Formula; Space group; Method; Remark; Result
Ni₂ZrO₄; Fd3̄m; ML-r2SCAN+U; without LO-TO splitting; maximum zone-center phonon frequency (no LO-TO splitting) 732 cm-1
amorphous SiNaNbOxNy (Si:Na:Nb = 72:17:11, O:N = 82:18); -; ML-r2SCAN+rVV10; a learned potential made the glass; formation energy -2.52 eV/atom
Ti₆FePt₅; C2/m; ML-DFT-r2SCAN; -; ΔEf -0.84 eV/atom
AgCd2BO4; I-42m; ML-DFT-HSE06; -; optical permittivity ε_opt 4.23